Machine-learning estimates, not calculations

Q: What does estimated DFT-HSE06 give for a Cl interstitial defect adjacent to an O interstitial defect in 4H-SiC?
A: The Eb (neutral pair from neutral constituents, > 0 is attractive) is 1.21 eV.

Task: estimate the ML-predicted DFT-HSE06 result for O on a lattice site adjacent to a Na interstitial defect in Si.
Answer: Eb (neutral pair from neutral constituents, > 0 is attractive) 1.38 eV